compound & functional & remark & result \\
\hline
As-Te-Ge-Se glass (32 at.% Te, 19 at.% Ge and 8 at.% Se, balance As) & ML-r2SCAN+D3 & a learned potential made the glass & estimated band gap E$_g$ excluding band-tail states 1.13 eV \\
amorphous Sb47Te40S13 & ML-hybrid DFT (HSE06) & a learned potential made the glass & estimated band gap E$_g$ excluding band-tail states 1.32 eV \\
Te-Se-Ga-Si glass (29 at.% Se, 18 at.% Ga and 17 at.% Si, balance Te) & ML-r2SCAN+D3 & a learned potential made the glass & estimated band gap E$_g$ excluding band-tail states 1.53 eV \\
Ge$_4$As$_2$Te$_3$Se glass & ML-r2SCAN+D3 & a learned potential made the glass & estimated band gap E$_g$ excluding band-tail states 1.07 eV \\
aluminum silicon oxide glass (Si/(Al+Si) = 0.37) & ML-hybrid DFT (HSE06) & a learned potential made the glass & estimated band gap including tail states 5.58 eV \\
As-Te-Sb glass (33 at.% Te and 22 at.% Sb, balance As) & ML-hybrid DFT (HSE06) & a learned potential made the glass & estimated band gap E$_g$ excluding band-tail states 1.29 eV \\
S-As-Te glass (23 at.% As and 15 at.% Te, balance S) & ML-hybrid DFT (HSE06) & a learned potential made the glass & estimated band gap E$_g$ excluding band-tail states 2.15 eV \\
amorphous As41Al32Y27 oxynitride with 31% N & ML-DFT (r2SCAN) & a learned potential made the glass & estimated band gap including tail states 2.94 eV \\
aluminum scandium magnesium oxide glass (Sc/(Al+Sc+Mg) = 0.24, Mg/(Al+Sc+Mg) = 0.12) & ML-hybrid DFT (HSE06) & a learned potential made the glass & estimated band gap including tail states 5.23 eV \\
SiSrON glass (24 at.% Si, 18.1 at.% Sr, 41.1 at.% O and 16.8 at.% N) & ML-DFT (r2SCAN) & a learned potential made the glass & estimated band gap including tail states 3.16 eV \\
amorphous Sr51Mg32As17 oxide & ML-DFT (r2SCAN) & a learned potential made the glass & estimated band gap including tail states 3.30 eV \\
Te-Se-Si glass (29 at.% Se and 22 at.% Si, balance Te) & ML-r2SCAN+D3 & a learned potential made the glass & estimated band gap E$_g$ excluding band-tail states 1.38 eV \\
TiSiON glass (20 at.% Ti, 15.7 at.% Si, 49.4 at.% O and 14.8 at.% N) & ML-DFT (r2SCAN) & a learned potential made the glass & estimated band gap including tail states 2.06 eV \\
S-Sb-As-O-Ge glass (21 at.% Sb, 21 at.% As, 15 at.% O and 9 at.% Ge, balance S) & ML-r2SCAN+D3 & a learned potential made the glass & estimated band gap E$_g$ excluding band-tail states 1.76 eV \\
S-Si-Sb glass (25 at.% Si and 19 at.% Sb, balance S) & ML-hybrid DFT (HSE06) & a learned potential made the glass & estimated band gap E$_g$ excluding band-tail states 2.64 eV \\
S-As-Ga glass (28 at.% As and 16 at.% Ga, balance S) & ML-hybrid DFT (HSE06) & a learned potential made the glass & estimated band gap E$_g$ excluding band-tail states 2.36 eV \\
TiSiON glass (26.4 at.% Ti, 9.7 at.% Si, 47.3 at.% O and 16.6 at.% N) & ML-hybrid DFT (HSE06) & a learned potential made the glass & estimated band gap including tail states 2.94 eV \\
SiYLaON glass (20.3 at.% Si, 13.1 at.% Y, 4.1 at.% La, 54.3 at.% O and 8.1 at.% N) & ML-DFT (r2SCAN) & a learned potential made the glass & estimated band gap including tail states 3.83 eV \\
Se-Cu-Ga-As glass (21 at.% Cu, 11 at.% Ga and 11 at.% As, balance Se) & ML-r2SCAN+D3 & a learned potential made the glass & estimated band gap E$_g$ excluding band-tail states 1.49 eV \\
As-Te-Si-Se glass (43 at.% Te, 13 at.% Si and 1 at.% Se, balance As) & ML-r2SCAN+D3 & a learned potential made the glass & estimated band gap E$_g$ excluding band-tail states 1.19 eV \\
silicon tantalum oxide glass (Ta/(Si+Ta) = 0.4) & ML-hybrid DFT (HSE06) & a learned potential made the glass & estimated band gap including tail states 5.19 eV \\
SiYScON glass (29.8 at.% Si, 5.3 at.% Y, 2.6 at.% Sc, 43.6 at.% O and 18.7 at.% N) & ML-DFT (r2SCAN) & a learned potential made the glass & estimated band gap including tail states 3.47 eV \\
amorphous Ge30Si8Se62 & ML-hybrid DFT (HSE06) & a learned potential made the glass & estimated band gap E$_g$ excluding band-tail states 2.22 eV \\
Se-Ge-As-Si glass (22 at.% Ge, 21 at.% As and 16 at.% Si, balance Se) & ML-hybrid DFT (HSE06) & a learned potential made the glass & estimated band gap E$_g$ excluding band-tail states 1.96 eV \\